Properties predicted by machine learning for materials that may not exist.

ML-r²SCAN+rVV10 run on amorphous Ge36In19S25Se20 (remark: a learned potential made the glass) finished: Young's modulus E = 39.9 GPa
ML-r2SCAN run on face-centered cubic platinum, dilute Ga solute finished: heat of solution ΔH_sol from the pure element = -1.84 eV